Estimates, from a fitted model

For each compound: ML-estimated band gap [electron-volts]; ML-estimated formation enthalpy [eV atom⁻¹]; ML-estimated Debye characteristic temperature [kelvins]
Ba2Sm0.9Yb0.1AlSe5 is 2.43, -2.0, 216
Rb₁₉Hg₇C₄Se₁₉S₁₉N₄ is 2.05, -0.65, 139
Mg₃Sb₀.₆Bi₁.₄ is 0.15, -0.38, 186
Li₂BaGe₀.₃Si₀.₇Se₄ is 2.81, -1.4, 232
LiYbBi10Te3O26 is 3.02, -1.5, 271
K3Nb2AsO11 is 3.63, -2.2, 342
Cs₂IrW₃O₁₂ is 1.87, -2.0, 254
Cd₀.₂₅Zn₀.₇₅In₄Sb₄Se is 0.45, -0.24, 204
CaCu₀.₆Ag₁.₄SnS₄ is 1.89, -0.8, 218
MnNiBi2S6 is 0.77, -0.48, 227
Rb₃Nb₂VS₁₁ is 1.53, -1.0, 199
Y(AgSe)₃ is 1.11, -0.8, 191
Ba2TiSe2S2 is 1.37, -2.0, 213
Rb₂Fe₀.₀₅Pt₂.₉₅S₄ is 1.70, -0.77, 137
Lu₀.₃₅Tb₀.₆₅VO₄ (#141) is 3.57, -3.2, 410
Al₄(P₂S₆)₃ is 3.08, -0.68, 245
Ba3FeS3.25Se0.75Cl is 1.56, -2.0, 226
Y₅Ir₂Cl₀.₇₅O₁₁.₂₅ is 1.19, -2.9, 392
Tb₂CF₂ is 1.33, -2.7, 375
NiSO3 is 3.79, -1.3, 490
ZnGe₂ is 0.74, 0.02, 297
RbCuSb₂Se₄ is 1.11, -0.49, 174
Cd₀.₇₇Zn₀.₂₃Se is 1.83, -0.74, 198
KAsP₁.₆Ge₀.₄S₆ is 2.71, -0.57, 215
EuSeBr0.7Cl0.3 is 1.58, -2.1, 180
LiMn₃Ga₇Se₁₄ is 2.45, -0.8, 230
ScCuZn0.0425Cd0.0075O2 is 3.88, -2.6, 449
Ce₂FeMnO₆ (#14) is 1.07, -2.9, 424
ErSc4In3S12 is 1.91, -1.6, 302
Zn₅.₁FeSn₀.₉O₈ is 2.63, -1.8, 433
FeSe₃As is 0.78, -0.27, 202
CsZr₀.₃W₁.₇O₆ is 3.45, -2.4, 283